Machine-learning estimates for known or invented materials:

We ran ML-HSE on CsLi3Te2 (C2/m) and found that its estimated minimum vertical band gap in the presence of SOC is 3.05 eV.